NbCu7 (Fm-3m, no. 225) by ML-r2SCAN → estimated band-gap energy 0.0 eV